Learned estimates of DFT results for materials that may not exist

the Pb$_{3}$O$_{4}$(110) (Pbam)/InP(111)B (F$\bar{4}$3m) heterojunction was studied in ML-r2SCAN+rVV10 with HSE06 band edges, where its hole barrier from Pb$_{3}$O$_{4}$ into InP equals -0.89 eV.

the MgI$_{2}$(0001) (P$\bar{3}$m1)/Sb$_{2}$Te$_{3}$(0001) (R$\bar{3}$m) heterojunction, coincidence cell 2 was studied in ML-r2SCAN+rVV10 with HSE06 band edges, where its hole barrier from MgI$_{2}$ into Sb$_{2}$Te$_{3}$ equals -2.04 eV.

the InN(11$\bar{2}$0) (P6$_{3}$mc)/BAs(110) (F$\bar{4}$3m) heterojunction was studied in ML-r2SCAN+rVV10 with HSE06 band edges, where its hole barrier from InN into BAs equals -1.09 eV.

the MgF$_{2}$(100) (P4$_{2}$/mnm)/MoSe$_{2}$(0001) (P6$_{3}$/mmc) heterojunction was studied in ML-r2SCAN+rVV10 with HSE06 band edges, where its hole barrier from MgF$_{2}$ into MoSe$_{2}$ equals -5.98 eV.

Within ML-r2SCAN+rVV10 with HSE06 band edges, I-43m Li3NbO4(100) on Cmc21 SrBi2Ta2O9(100) is found to have a hole barrier from Li$_{3}$NbO$_{4}$ into SrBi$_{2}$Ta$_{2}$O$_{9}$ of -0.20 eV.

the MnF$_{2}$(110) (P4$_{2}$/mnm)/GaS(0001) (P6$_{3}$/mmc) heterojunction was studied in ML-r2SCAN+rVV10 with HSE06 band edges, where its hole barrier from MnF$_{2}$ into GaS equals -1.23 eV.

Within ML-r2SCAN+rVV10 with HSE06 band edges, the Si(110) (Fd$\bar{3}$m)/YF$_{3}$(101) (Pnma) heterojunction is found to have a hole barrier from Si into YF$_{3}$ of 6.62 eV.

I41/a ZrGeO4(001) on C2/c LaNbO4(110) was studied in ML-r2SCAN+rVV10 with HSE06 band edges, where its hole barrier from ZrGeO$_{4}$ into LaNbO$_{4}$ equals -1.49 eV.